# Predictions of a model fitted to DFT for possibly hypothetical materials

At the ML-r2SCAN level, B₆LaRu₁₂ (space group Fm-3m) shows a ratio of absorption cross-section to particle volume for a small sphere suspended in water at wavelengths of 700 to 1350 nm of 3.67 μm²/μm³.
At the ML-r2SCAN level, PtScV (space group C2) shows a ratio of absorption cross-section to particle volume for a small sphere suspended in water at wavelengths of 700 to 1350 nm of 4.21 μm²/μm³.